Q: What does ML-r²SCAN+rVV10 give for amorphous Si0.63B0.37O0.726N0.726 (remark: a learned potential made the glass)?
A: The formation energy is -1.81 eV/atom.

Task: estimate the ML-r2SCAN result for orthorhombic K3BaBi4MnFe7O20 (110) [Pmm2] (from the bulk band edges).
Answer: ionization energy 4.16 eV